ML estimates for known or invented materials:

ML-r2SCAN+rVV10 run on C13H14N2O3 in P21 finished: hole effective mass mp* = 9.6 mₑ
ML-r2SCAN+rVV10 run on C7Br9FSe2 in C2/c finished: hole effective mass mp* = 4.0 mₑ
ML-r2SCAN meta-GGA run on CdSe in P42/mnm finished: hole effective mass mp* = 0.84 mₑ
ML-r2SCAN meta-GGA run on SrCaSbF in P4/nmm finished: hole effective mass mp* = 0.59 mₑ
ML-r2SCAN+rVV10 run on Sc3CHS2 in R3m finished: hole effective mass mp* = 0.55 mₑ
ML-r2SCAN+rVV10 run on TlGaSiS4 in I-4 finished: hole effective mass mp* = 1.66 mₑ
an ML model of a calculation of effective masses (r2SCAN on HSE06+D3's structure, without spin-orbit coupling) run on Al4Sb2Se9 in P21/m finished: average effective mass of holes = 1.53 mₑ
ML-r2SCAN+rVV10 run on AgSc3Se5 in C2/m finished: hole effective mass mp* = 0.49 mₑ
ML-r2SCAN+rVV10 run on RbGdS2 in R-3m finished: hole effective mass mp* = 1.07 mₑ
ML-r2SCAN meta-GGA run on MgCrO4 in Cmcm finished: hole effective mass mp* = 2.23 mₑ
ML-r2SCAN+U+rVV10 run on Cs3CoI5 in Pnma finished: hole effective mass mp* = 4.3 mₑ
ML-r2SCAN+rVV10 run on Tl2AgAsSe4 in P1 finished: hole effective mass mp* = 0.75 mₑ
ML-r2SCAN meta-GGA run on Al2WO6 in P212121 finished: hole effective mass mp* = 5.7 mₑ
ML-r2SCAN meta-GGA run on BaAlCoAgC2O9 in P-1 finished: hole effective mass mp* = 8.6 mₑ
ML-r2SCAN meta-GGA run on Li4Mg3O5 in P21/m finished: hole effective mass mp* = 2.40 mₑ
an ML model of a calculation of effective masses (r2SCAN on HSE06's structure, without spin-orbit coupling) run on B2W3S8 in P-1 finished: average effective mass of holes = 0.95 mₑ
ML-r2SCAN+rVV10 run on Ba3In3Te2S4 in P21 finished: hole effective mass mp* = 2.27 mₑ
ML-r2SCAN+U+rVV10 run on KInVCl6 in P-31c finished: hole effective mass mp* = 33 mₑ
ML-r2SCAN meta-GGA run on Sr2YH12OsRh in Cmcm finished: hole effective mass mp* = 4.1 mₑ
ML-r2SCAN+rVV10 run on FrNaAg2Te2 in P-3m1 finished: hole effective mass mp* = 0.40 mₑ
ML-r2SCAN meta-GGA run on WTe3O12 in Amm2 finished: hole effective mass mp* = 3.6 mₑ
ML-r2SCAN+U run on ErYO3 in Pnma finished: hole effective mass mp* = 1.70 mₑ
ML-r2SCAN meta-GGA run on Li2Be2O3 in C2/c finished: hole effective mass mp* = 2.77 mₑ
ML-r2SCAN+U+rVV10 run on RbLiCdCl6 in Cmmm finished: hole effective mass mp* = 3.7 mₑ
ML-r2SCAN meta-GGA run on KLi2Cu3As2 in R-3m finished: hole effective mass mp* = 0.39 mₑ
ML-r2SCAN+rVV10 run on C9H12N6O5 in P-1 finished: hole effective mass mp* = 10.2 mₑ
ML-r2SCAN+rVV10 run on BaCaZnAs2 in Cmc21 finished: hole effective mass mp* = 0.43 mₑ
ML-r2SCAN+U run on BaSr3Co4F24 in Cc finished: hole effective mass mp* = 28.0 mₑ
ML-r2SCAN meta-GGA run on Zn2B2O5 in P-1 finished: hole effective mass mp* = 3.5 mₑ
ML-r2SCAN meta-GGA run on AgCuZrSe3 in Cmcm finished: hole effective mass mp* = 0.46 mₑ
ML-r2SCAN meta-GGA run on LaNb(PO4)2(WO4) in Cc finished: hole effective mass mp* = 5.8 mₑ
ML-r2SCAN+U run on ZnNi2WO6 in R3 finished: hole effective mass mp* = 4.1 mₑ